These calculated values have been blurred a little, so none is exact.

The table lists the approximate r2SCAN unrelaxed work of separation for a largely disordered AlY electrode on a-ZrO₂, with 2 interfacial O atoms per nm² (remark: a learned potential made the glass) as about 3.91 J/m².
For the solute-vacancy binding energy (positive if they attract) for migration of the Mg_Ta–Va_Ta pair in bcc Ta, the approximate r2SCAN value is about 0.2 eV.
The value we adopt for the approximate HSE06 metastable transition level above valence band (-1/-2) of an aluminum–strontium defect pair (Al_Hf–Sr_Hf) in ordered Hf₀.₅Zr₀.₅O₂ (Pc, monoclinic, an ordered alloy) (remark: the host may rearrange around Al_Hf–Sr_Hf(-1)) is 1.8 eV.
The predicted binding energy (positive if they attract) (between neutral defects) for a magnesium–hydrogen defect pair (Mg_Hf–Hᵢ) in ferroelectric orthorhombic HfO₂ (remark: the host may rearrange around Mg_Hf(0)), using approximate HSE06, is about 4.7 eV.
For the transition level above valence band (+1/0) of an aluminum–fluorine defect pair (Al_Ge–F_O) in α-quartz GeO₂ (P3₁21, trigonal), approximate r2SCAN yields about 0.4 eV.
For a nitrogen–vacancy defect pair (N_B–Va_B) in hexagonal BN (remark: v_B can rearrange into a lower defect), the binding energy (positive if they attract) (between neutral defects) at the approximate HSE06 level of theory is about 3.82 eV.
We consider Laᵢ diffusion in ordered zinc blende In₀.₅Ga₀.₅As (q=+3), for which the approximate r2SCAN upper bound on the migration barrier (in all three dimensions) is 1.2 eV.
For a carbon–carbon defect pair (C_P–C_P) in InP (indium phosphide) (remark: the host may rearrange around C_P–C_P(0)), the approximate HSE06 binding energy (positive if they attract) (between neutral defects) is about 1.31 eV.
The predicted lowest energy found relative to the nearest pair (charge -1, 3.85 Å apart) for a gallium–zinc defect pair (Ga_Al–Zn_Al) in α-Al₂O₃ (R-3c, rhombohedral), using approximate r2SCAN, is 0.03 eV.
The table lists the approximate r2SCAN upper bound on the migration barrier (in all three dimensions) for Moᵢ diffusion in rutile SnO₂ (q=+3, unpaired electrons: 3) (remark: At the lowest form or the saddle a carrier is only weakly bound, and spreads over much of the supercell; If the spin changes on the way, to 1 unpaired electrons, the barrier in r2SCAN could be as low as 1.38 eV; If the spin changes on the way, to 1 unpaired electrons, the barrier in HSE06 could be as low as 1.51 eV) as 1.8 eV.
Property: free energy of segregation to grain boundaries; system: Al with Ga in solid solution (450 K); approximate r2SCAN value: -0.1 eV.
For C at void site 2 (no neighbors) in the film of an a-Ti₀.₃₃Si₀.₆₇/Si contact (sample 4), the shift of the electron barrier at the approximate r²SCAN (VASP, relaxed) level of theory is about 0.08 eV.
For reference, the approximate HSE06 migration barrier (in all three dimensions) for Tiᵢ diffusion in MgO (magnesium oxide) (q=+4) (remark: In r2SCAN another form that isn't compact lies up to 0.3 eV below the one that the barrier counts from) is about 2.59 eV.
For a system consisting of MgF₂(100) with an In(001) overlayer (remark: this method failed a lab check: a barrier's change between two metals on one substrate), the approximate r²SCAN+rVV10 with HSE06 band edges hole barrier is about 7.36 eV.
For the electron barrier from the first layer into the second for GaAs/Al0.75Ga0.25As0.75P0.25 on GaAs(001), the approximate HSE06 + spin-orbit coupling value is -0.09 eV.
Property: hole barrier; system: the a-P₀.₈La₀.₂O₂.₃/single-layer MoS₂ insulator-semiconductor interface (remark: a learned potential made the glass; this method failed its lab check); approximate r²SCAN with hybrid band edges value: 3.45 eV.
With exchange and correlation described by approximate HSE06, the binding energy (positive if they attract) (B_Si(-1) + Fe_i(+1) + h⁺ → B_Si–Fe_i(+1)) for a boron–iron defect pair (B_Si–Feᵢ) in Si is about 0.7 eV.
